Properties predicted by machine learning for materials that may not exist

* orthorhombic Ca2LaZn4Si4 (calcium lanthanum zinc silicide) in Immm, Si–Zn antisite pair, charge: 0: ML-DFT-r2SCAN energy cost of swapping two nearby atoms 0.01 eV
* orthorhombic RhSbS(010) in Pmn2_1, from the bulk band edges: ML-DFT-HSE06 E_vac − E_VBM 5.66 eV
* In0.5Ga0.5As/In0.4375Ga0.5625As on InP(001): ML-HSE06 + spin-orbit coupling (remark: this method failed a lab check) valence band offset (In0.5Ga0.5As relative to In0.4375Ga0.5625As) -0.02 eV
* orthorhombic LiSn2Te3 (lithium tin telluride) in Immm: ML-DFT-r2SCAN (remark: without LO-TO splitting) highest-frequency Γ mode without LO–TO splitting 189 1/cm
* cubic ScB12(111)/cubic Cu3NbSe4(100): ML-r2SCAN+rVV10 with HSE06 band edges (remark: this method failed a lab check) n-SBH 1.12 eV
* orthorhombic CsRbSe2 (cesium rubidium selenide) in Pmc2_1: ML-DFT-HSE06 predicted band gap 2.16 eV
* orthorhombic ScAu4Ge2 (scandium gold germanide) in Cmmm: ML-DFT-r2SCAN predicted band gap 0.00 eV
* monoclinic La3Al2VO9 (lanthanum aluminum vanadium oxide) in C2/m: ML-r2SCAN+rVV10 rigidity modulus 119 GPa
* bilayer MnTeS3: ML-r2SCAN+rVV10 (remark: this method failed a lab check) reversible work of separation per unit interface area 0.344 J/m^2
* junction between Ba0.5Ca0.5SnO3 and La0.5Bi0.5Sc0.5In0.5O3 on a (001) SrHfO3 substrate: an ML model of a dielectric-dependent hybrid + spin-orbit coupling (remark: this method failed a lab check) conduction band offset (La0.5Bi0.5Sc0.5In0.5O3 relative to Ba0.5Ca0.5SnO3) 1.71 eV
* a-CoMoB (atomic ratio Co:Mo:B = 80:8:12): ML-DFT-r2SCAN (remark: a learned potential made the glass) mass per unit volume 8.78 g/cm^3
* cubic Mg2Ge(110) with a monoclinic ZnSiO3(100) overlayer: ML-r2SCAN+rVV10 with HSE06 band edges valence band offset (ZnSiO3 relative to Mg2Ge) -4.41 eV